Properties predicted by machine learning for materials that may not exist (not first-principles results)

According to ML-r²SCAN+rVV10, Cs3 Nd3 S2 Te4 (space group P3m1) (at a temperature of 300 K) has a phonon thermal conductivity of the isotopically pure crystal of 1.4 W/(m K).
At the ML-r²SCAN+rVV10 level, monolayer PdSe2 on As(01-12) shows a work per unit area to rigidly separate the interface of 0.3 J/m^2.
At the ML model of a learned potential level, a-Si0.58Ti0.42O1.43N0.38 shows a ρ_mass of 3.1 g/cc.
According to ML-r²SCAN+rVV10 with HSE06 band edges, RbLaSe2(10-14) [R-3m]/BeSe(110) [F-43m], coincidence cell 2 has a valence band lineup (RbLaSe2 measured from BeSe) of 0.5 eV.
According to ML-r²SCAN, NbZnGa2 (space group I-4m2) has an ωp of 4.4 eV.
According to ML-r²SCAN, Fe11 W1 Zr1 (space group C222_1) has an ωp of 2.9 eV.
At the ML-r²SCAN+rVV10 level, Ag2 Se4 Th1 Tl2 (space group C2/m) shows a conduction-band effective mass of 0.5 m_0.
According to ML-r²SCAN, the (011) surface of TbRhS3 (space group Cmcm) (remark: 4f levels left out) has an ionization potential (IP) of 5.6 eV.
According to ML-r²SCAN+rVV10, bilayer Pd3Ge2Te2 (remark: this method failed a lab check) has a separation energy per unit area of 0.54 J/m^2.
According to ML-r²SCAN, Rh1 Y4 Zn3 (space group P4/mmm) has a compression modulus of 74 GPa.
At the ML-r²SCAN level, Al8 Ni17 Ru2 Zn5 (space group P2/m) shows an ωp of 3.3 eV.
According to ML-r²SCAN, Br16 Cd6 Cl16 Cu5 Zn5 (space group C2) has an estimated energy gap of 0.7 eV.